Properties predicted by machine learning for real and hypothetical materials (not calculations):

Formula; Theory; Smallest cross-interface atomic separation [Å]
tetragonal V₈N(210) on top of trigonal SiO₂(10-10); ML-r²SCAN+rVV10; 1.94